Approximate values from a learned model for possibly hypothetical materials

With ML-r2SCAN meta-GGA, we obtain for NiIr₃B₃ in R-3 (remark: without LO-TO splitting) a top optical phonon of 701 cm⁻¹.